These calculated values have been blurred a little, so none is exact

## monoclinic HfO2 (P21/c), complex of N at an interstitial site and the F-on-O substitution at nearest-neighbour separation
approximate HSE06 results
remark: F_O–N_i can rearrange into a lower defect; N_i can rearrange into a lower defect
binding energy (positive if they attract) (F_O(+1) + N_i(+3) → F_O–N_i(+4)): -0.59 eV